ML-r²SCAN+rVV10 predicts that a-Si0.96Ge0.04O2 (remark: a learned potential made the glass) has a formation energy E_f of -2.92 eV per atom.